ML estimates for possibly hypothetical materials (not simulated directly):

Calculations on CuNiCoGe (space group F-43m) with ML-HSE06 hybrid DFT yield an estimated band gap of 0.0 eV.
With ML-r2SCAN meta-GGA, we obtain for MgRa2Si2O7 (space group P-421m) (remark: without LO-TO splitting) a highest zone-center phonon of 983 cm⁻¹.
Calculations on a Dy substitutional on Cd in CdCu2SiTe2Se2 (space group Fmm2) with ML-DD-RSH-CAM (remark: further charges may be stable; 4f levels left out) yield a transition level above valence band (+1/0) of 1.4 eV.
With ML-r2SCAN+rVV10, we obtain for YTaON glass (38 at.% Y, 4.2 at.% Ta, 38.1 at.% O and 19.6 at.% N) (remark: a learned potential made the glass) a density of 5.5 g/cm³.
With ML-r2SCAN meta-GGA, we obtain for Ni2ZrAu (space group Fm-3m) a formation energy of -0.3 eV per atom.
Calculations on Te-S-As glass (38 at.% S and 5 at.% As, balance Te) with ML-r2SCAN with HSE06's shift (remark: a learned potential made the glass; this method failed a lab check) yield an estimated Tauc gap of 0.7 eV.
Calculations on Ge-Te-Se glass (25 at.% Te and 23 at.% Se, balance Ge) with ML-r2SCAN with HSE06's shift (remark: a learned potential made the glass; this method failed a lab check) yield an estimated Tauc gap of 0.5 eV.
Calculations on the (100) surface plane of Ta2PbO6 (space group P4/mmm) (from the bulk band edges) with ML-r2SCAN meta-GGA yield an ionization energy of 6.1 eV.
With ML-r2SCAN+rVV10 with HSE06 band edges, we obtain for Al2O3 (01−12) (corundum type) covered by Pt3Sn (111) an electron barrier of 4.6 eV.
With ML-r2SCAN meta-GGA, we obtain for Np2BaH8 (space group C2/m) an estimated band gap of 0.7 eV.
With ML-r2SCAN meta-GGA, we obtain for Ti3Sr2Cs3As9 (space group P4/nmm) a shear modulus of 18 GPa.
With ML-r2SCAN meta-GGA, we obtain for CeCo24Ge3Pt6 (space group Pnma) a shear modulus of 66 GPa.